Neural-network predictions for known or invented materials (not simulated directly).

| crystal | symmetry | case | method | remark | result |
|---|---|---|---|---|---|
| monolayer BiOBr supported on VSe<sub>2</sub> | - | - | ML-r2SCAN+rVV10 | - | unrelaxed work of adhesion 0.24 J/m2 |
| rhombohedral InBO<sub>3</sub>(10-14) covered by tetragonal SrTiN<sub>2</sub>(001) | - | - | ML-r2SCAN+rVV10 with HSE06 band edges | - | band offset VBM(SrTiN<sub>2</sub>) − VBM(InBO<sub>3</sub>) 3.49 eV |
| La<sub>2</sub>Hf<sub>3</sub>N<sub>6</sub> | C2/m | (131) slab | ML-r2SCAN | - | ionisation energy 3.40 eV |
| Ni(111)–SnO<sub>2</sub>(110) interface | - | - | ML-r2SCAN+rVV10 | this method failed a lab check | work of separation 1.89 J/m2 |
| NaCaLaH<sub>6</sub> | Cm | - | ML-r2SCAN | - | predicted band gap E<sub>g</sub> 2.92 eV |
| Si<sub>3</sub>O<sub>3</sub>N<sub>2</sub> | Cmc2<sub>1</sub> | As at the N position, in the growth regime where the defect forms most readily | ML-r2SCAN with HSE06 band edges | further charges may be stable | formation energy ΔE<sub>f</sub> with the Fermi level at the center of the bandgap 2.72 eV |
| Ni(001) on SrF2(110) (fluorite structure) | - | - | ML-r2SCAN+rVV10 with HSE06 band edges | - | Schottky barrier Φ<sub>n</sub> 3.69 eV |
| CuTeSeI | P2<sub>1</sub>/c | - | ML-r2SCAN+rVV10 | - | bulk modulus B 20.2 GPa |